Machine-learning estimates, not calculations

sodium iodide (100)/beryllium oxide (11-20) interface by ML-predicted r2SCAN+rVV10 → work of separation 0.29 J/m²
nickel monoboride (010)/Pb2OClF(010) interface by ML-predicted r2SCAN+rVV10 (remark: this method failed a lab check: work of separation) → work of separation 0.41 J/m²
calcium orthogermanate (100)/indium monoselenide (0001) (P-6m2) interface by ML-predicted r2SCAN+rVV10 → work of separation 0.33 J/m²
Cu(111) on Ti-ended Ti2AlN(0001) (211 MAX structure) by ML-predicted r2SCAN+rVV10 (remark: this method has passed no lab check, and failed one on pairs that react) → work of separation 4.46 J/m²